# A fitted model's guesses (not calculations)

According to ML-r2SCAN, NiSn2La2O8 (space group P-1) has a phonon free energy at 298 K of 29 meV/atom.
According to ML-r2SCAN, La2PtSb3 (space group Pmm2) has a formation energy per atom including spin-orbit coupling of -1.1 eV atom⁻¹.
At the ML-r2SCAN level, YCdInSn₂Ru (space group Cmcm, #63) shows an absorptive part of the interband relative permittivity at 0.5 eV of 49.
At the ML-r2SCAN level, K2Li2SiO4 (space group Ima2) shows an E of 81 GPa.
At the ML-r²SCAN+rVV10 level, Ba4Sn3Pt3S16 (space group P63mc) shows a phonon free energy at 298 K of -14 meV/atom.
At the ML-r2SCAN level, LiCa₂LaSe₄ (space group P2/m, #10) shows a bandgap (r2SCAN, SOC not included) of 1.7 eV.
At the ML-r²SCAN+U level, the (010) surface of Ca2MnGeO6 (space group P21/c) shows a half the trace of the surface stress tensor (tensile positive) of 0.4 N/m.
At the ML-r²SCAN+rVV10 level, SrTa₄O₁₁(101̄2) (P6₃22) with a LaRu₂(110) (Fd3̄m) overlayer shows an interfacial dipole of -0.7 eV.